Calculated results with some random noise added

Compound  Space group  System  Method  Remark  Result
gallium nitride (GaN)  -  diffusion of interstitial tantalum, q=+3  approximate r²SCAN  In r2SCAN a form with the displaced host atom further from the guest, or the host further rearranged, lies up to 0.2 eV below the lowest compact form  2D migration barrier in the (0 0 1) plane 1.33 eV
zinc selenide (ZnSe)  -  diffusion of interstitial tungsten, q=+3, unpaired electrons: 3  approximate r²SCAN  -  E_m (3D) 0.99 eV
silicon carbide (SiC)  F-43m  silicon-vacancy-assisted migration of silicon-site phosphorus, 3C, q=+1  approximate HSE  In r2SCAN the search met a form with two or more host atoms on other elements' sites, 3.4 eV under the path's top; The program warned of excitonic_instability at the lowest form or on the highest hop, so an electronic state may not be the lowest; At the highest saddle the closed shell isn't the lowest electronic state; If the spin changes on the way, to 2 unpaired electrons, the barrier in r2SCAN could be as low as 5.68 eV; If the spin changes on the way, to 2 unpaired electrons, the barrier in HSE06 could be as low as 6.40 eV  E_m (3D) 6.74 eV
tantalum carbide (TaC)  Fm-3m  diffusion of interstitial fluorine, rock-salt  approximate r²SCAN  -  E_m (3D) 1.3 eV
SnO2  P42/mnm  Ni migration by the interstitial mechanism, rutile, charge +2, unpaired electrons: 2  approximate r²SCAN  By the program's test, r2SCAN's top is a crossing of two electronic states, and not a smooth saddle  energy barrier for migration along [0 0 1] 1.05 eV
BAs  F-43m  Mg migration by the vacancy mechanism, zinc-blende, on B's site, paired with a vacancy of B, charge -4  approximate r²SCAN  The guest and the vacancy have formal charges of one sign, so they may repel, and be kept together only by the definition; The r2SCAN search in 216 sites also met a path whose top is at only about 3.3 eV; The program warned of excitonic_instability at the lowest form or on the highest hop, so an electronic state may not be the lowest; At the highest saddle the closed shell isn't the lowest electronic state; In r2SCAN a state with 2 unpaired electrons is lower at the lowest form or the saddle, and no path was calculated in it  E_m (3D) 3.42 eV
beryllium oxide (BeO)  P6_3mc  diffusion of interstitial tantalum, wurtzite, q=+2, unpaired electrons: 1  approximate r²SCAN  -  2D migration barrier in the (0 0 1) plane 1.87 eV
copper (Cu)  -  copper-vacancy-assisted migration of copper-site zirconium  approximate r²SCAN  -  E_m (3D) 0.48 eV
nickel disilicide (NiSi2)  Fm-3m  nickel-vacancy-assisted migration of nickel-site rhenium, fluorite-type  approximate r²SCAN  The final single points moved r2SCAN's barrier by +0.30 eV, so it depends on the k-points, or on which electronic state a run finds; In r2SCAN the search met a form with two or more host atoms on other elements' sites, 2.6 eV under the path's top; The r2SCAN search in 96 sites also met a path whose top is at only about 2.8 eV  E_m (3D) 4.69 eV
gold (Au)  -  gold-vacancy-assisted migration of gold-site tin  approximate r²SCAN  -  E_m (3D) 0.69 eV
carbon (C)  Fd-3m  diffusion of interstitial chlorine, diamond-cubic, q=-1  approximate r²SCAN  The program warned of excitonic_instability at the lowest form or on the highest hop, so an electronic state may not be the lowest; At the highest saddle the closed shell isn't the lowest electronic state; If the spin changes on the way, to 2 unpaired electrons, the barrier in r2SCAN could be as low as 2.56 eV; If the spin changes on the way, to 2 unpaired electrons, the barrier in HSE06 could be as low as 2.89 eV  E_m (3D) 3.07 eV
indium oxide (In2O3)  Ia-3  diffusion of interstitial lanthanum, bixbyite, q=+3  approximate HSE  -  E_m (3D) 2.56 eV
molybdenum disulfide (MoS2)  P6_3/mmc  diffusion of interstitial arsenic, bulk 2H, q=+1, unpaired electrons: 2  approximate r²SCAN  r2SCAN's barrier changed by -0.21 eV from the smaller supercell to the larger, so it may not be converged in the cell's size; If the spin changes on the way, to 0 unpaired electrons, the barrier in r2SCAN could be as low as 0.26 eV; If the spin changes on the way, to 0 unpaired electrons, the barrier in HSE06 could be as low as 0.18 eV  2D migration barrier in the (0 0 1) plane 0.53 eV
GaP  F-43m  Al migration by the vacancy mechanism, zinc-blende, on Ga's site, paired with a vacancy of Ga, charge -3  approximate r²SCAN  -  E_m (3D) 2.57 eV
ZnO  P63mc  Al migration by the interstitial mechanism, wurtzite, charge +3  approximate r²SCAN  In r2SCAN a form with the displaced host atom further from the guest, or the host further rearranged, lies up to 0.3 eV below the lowest compact form  2D migration barrier in the (0 0 1) plane 1.34 eV
MgO  Fm-3m  F migration by the interstitial mechanism, rock-salt, charge +1  approximate r²SCAN  At the highest saddle the closed shell isn't the lowest electronic state  E_m (3D) 2.74 eV
tungsten disulfide (WS2)  P6_3/mmc  diffusion of interstitial nitrogen, bulk 2H, q=0, unpaired electrons: 1  approximate r²SCAN  -  2D migration barrier in the (0 0 1) plane 2.72 eV
TiO2  P42/mnm  Ag migration by the interstitial mechanism, rutile, charge +1  approximate HSE  -  energy barrier for migration along [0 0 1] 0.77 eV
titanium nitride (TiN)  -  titanium-vacancy-assisted migration of titanium-site ruthenium  approximate r²SCAN  The lowest form has the vacancy as far from the guest as the definition allows, so they may repel, and be kept together only by the definition  E_m (3D) 3.75 eV
silicon (Si)  -  diffusion of interstitial tantalum, q=+1, unpaired electrons: 2  approximate r²SCAN  -  E_m (3D) 2.42 eV
SiGe  F-43m  diffusion of interstitial antimony, ordered zinc-blende, q=-1  approximate r²SCAN  -  2D migration barrier in the (1 -1 -1) plane 1.1 eV
yttrium fluoride (YF3)  Pnma  diffusion of interstitial silicon, orthorhombic, q=0  approximate r²SCAN  -  energy barrier for migration along [0 1 0] 0.64 eV
iridium (Ir)  -  iridium-vacancy-assisted migration of iridium-site titanium  approximate r²SCAN  -  E_m (3D) 2.66 eV
alumina (Al2O3)  C2/m  diffusion of interstitial bromine, θ-phase, q=-1  approximate r²SCAN  In r2SCAN a form with the displaced host atom further from the guest, or the host further rearranged, lies up to 0.5 eV below the lowest compact form  energy barrier for migration along [0 1 0] 0.99 eV
Ta  Im-3m  Re migration by the vacancy mechanism, bcc, on Ta's site, paired with a vacancy of Ta  approximate r²SCAN  -  E_m (3D) 1.55 eV
tin monoxide (SnO)  P4/nmm  oxygen-vacancy-assisted migration of oxygen-site nitrogen, tetragonal, q=-1  approximate r²SCAN  In r2SCAN, at the highest saddle, a mostly filled level lies 0.15 eV above the host's conduction edge, so with that method's gap the defect may not hold this charge there  2D migration barrier in the (0 0 1) plane 1.73 eV
germanium dioxide (GeO2)  P4_2/mnm  diffusion of interstitial tin, rutile, q=+4  approximate HSE  -  energy barrier for migration along [0 1 0] 2.5 eV
InP  F-43m  Na migration by the interstitial mechanism, zinc-blende, charge +1  approximate HSE  -  E_m (3D) 0.21 eV
calcium fluoride (CaF2)  Fm-3m  calcium-vacancy-assisted migration of calcium-site zinc, fluorite-type, q=-2  approximate HSE  -  E_m (3D) 2.04 eV
aluminum arsenide (AlAs)  -  diffusion of interstitial phosphorus, q=+1  approximate HSE  -  E_m (3D) 0.79 eV
silica (SiO2)  P3_221  diffusion of interstitial vanadium, α-quartz, q=+2, unpaired electrons: 3  approximate r²SCAN  -  energy barrier for migration along [0 0 1] 0.86 eV
cadmium telluride (CdTe)  -  diffusion of interstitial carbon, q=0, unpaired electrons: 2  approximate r²SCAN  If the spin changes on the way, to 0 unpaired electrons, the barrier in r2SCAN could be as low as 0.78 eV; If the spin changes on the way, to 0 unpaired electrons, the barrier in HSE06 could be as low as 0.80 eV  E_m (3D) 1.68 eV